Predictions of a model fitted to DFT for materials that may not exist (not simulated directly).

* amorphous 69.5SiO2–25.3WO3–5.3Li2O (mol%): ML-r²SCAN+rVV10 (remark: a learned potential made the glass) formation energy -2.69 eV/atom
* Co(0001)–NiGe(210) (MnP type) interface: ML-r²SCAN+rVV10 (remark: this method failed a lab check) work of interfacial separation per unit area 2.94 J/m²